# Output of a DFT surrogate for known or invented materials (not simulated directly)

[ML-HSE06 hybrid DFT] RbSnP [P4/nmm, no. 129]: clamped-ion dielectric permittivity ε(∞) = 7.19
[ML-r2SCAN meta-GGA] CaTi2Fe9 [R-3m], (0001) surface: energy of nitrogen adsorption with the regularized-restored SCAN (r²SCAN) functional = -1.64 eV
[ML-r2SCAN meta-GGA] C₇H₇NO₅U (100) surface [P1̄, no. 2]: valence band maximum below the vacuum level = 6.61 eV
[ML-r2SCAN meta-GGA] SrSn₂ (0001) surface [P3̄m1, no. 164]: electron work function = 1.90 eV